Surrogate-model predictions

{"formula": "3C-SiC", "case": "complex of the Zn_Si substitutional defect and the Ba_C substitutional defect at nearest-neighbour separation", "xc": "ML-HSE06", "binding energy (positive if they attract) (Fermi level at the conduction band's bottom) [eV]": 0.68}
{"formula": "tetragonal SrTiO3", "case": "first-neighbour pair formed by a single Ge atom replacing Sr and a vacancy left by a missing Ti atom", "xc": "ML-estimated HSE06", "energy released by the reaction Ge_Sr(+2) + v_Ti(-4) → Ge_Sr–v_Ti(-2) [eV]": 0.9}
{"formula": "α-Al2O3", "case": "substitutional Fe on the Al site immediately neighbouring Ge occupying one Al site", "xc": "surrogate HSE06", "binding energy (positive if they attract) (Fe_Al(+2) + Ge_Al(+1) → Fe_Al–Ge_Al(+3)) [eV]": -0.96}
{"formula": "monoclinic HfO2", "case": "complex of substitutional arsenic on the hafnium sublattice and interstitial hydrogen", "xc": "ML-predicted HSE06", "remark": "shallow levels aren't counted", "ε(0/-2) referenced to the valence band edge [eV]": 4.17}
{"formula": "wurtzite GaN", "sg": "P63mc", "case": "interstitial Li atom as a nearest neighbour of interstitial N", "xc": "estimated HSE06", "binding energy for Li_i(+1) + N_i(0) → Li_i–N_i(+1) [eV]": 0.52}
{"formula": "bixbyite In2O3", "case": "complex of Sb on the In site and a Cu atom at an interstitial site", "xc": "ML-HSE06", "pair binding energy at total charge +4 [eV]": -1.43}
{"formula": "ZrO2", "sg": "P42/nmc", "case": "S migration by the vacancy mechanism, tetragonal, on O's site, paired with a vacancy of O, charge -2", "xc": "ML-r2SCAN", "activation energy for migration [eV]": 3.04}
{"formula": "tetragonal GeO2", "case": "Mo on Ge's site next to a vacancy of O", "xc": "surrogate HSE06", "binding energy (positive if they attract) (Mo_Ge(+1) + v_O(+1) → Mo_Ge–v_O(+2)) [eV]": 0.89}
{"formula": "silicon", "case": "Pt substituting for Si immediately neighbouring an extra Si atom between lattice sites", "xc": "surrogate HSE06", "stabilization energy of the pair in Pt_Si(0) + Si_i(+1) → Pt_Si–Si_i(+1) [eV]": 2.32}
{"formula": "wurtzite AlN", "case": "Si on Al's site next to Si on N's site", "xc": "ML-estimated HSE06", "binding energy of the complex formed via Si_Al(+1) + Si_N(+3) → Si_Al–Si_N(+4) [eV]": -0.65}
{"formula": "zircon (ZrSiO4)", "case": "interstitial Li beside substitutional Ca on the Zr sublattice", "xc": "ML-HSE06", "pair binding energy (Ca_Zr(0) + Li_i(+1) → Ca_Zr–Li_i(+1)) [eV]": 0.36}
{"formula": "Hf0.5Zr0.5O2 in hafnia's polar orthorhombic form, with Hf and Zr in alternate (001) planes", "case": "C_Zr substitution paired with cadmium on the zirconium site", "xc": "surrogate HSE06", "energy gain upon C_Zr(0) + Cd_Zr(-2) → C_Zr–Cd_Zr(-2) [eV]": 0.65}
{"formula": "wurtzite ZnO", "case": "Mo on Zn's site next to S on O's site", "xc": "ML-predicted HSE06", "binding energy (positive if they attract) (Mo_Zn(+3) + S_O(0) → Mo_Zn–S_O(+3)) [eV]": -0.1}
{"formula": "α-Ge", "case": "Al at a site normally held by Ge immediately neighbouring Ti substituting for Ge", "xc": "ML-estimated HSE06", "binding energy with pair and constituents neutral [eV]": -0.1}
{"formula": "Ga2O3", "sg": "C2/m", "case": "vacancy-mediated K diffusion, β-phase, on Ga's site, paired with a vacancy of Ga, charge -5", "xc": "ML-estimated r2SCAN", "energy barrier for diffusion (excluding formation) [eV]": 2.22}
{"formula": "InP", "sg": "F-43m", "case": "interstitial Ru atom, q = +1, zinc-blende", "xc": "surrogate r2SCAN", "long-range migration barrier [eV]": 0.84}